Estimated by a model fitted to DFT

P63/mmc Pt2Si3(10-10) on P6/mmm YSi2(10-10) by ML-estimated r2SCAN+rVV10 → work of separation 1.92 J/m²
NbGe<sub>2</sub>(10-11)/ScTe(10-10) by ML-estimated r2SCAN+rVV10 → work of separation 1 J/m²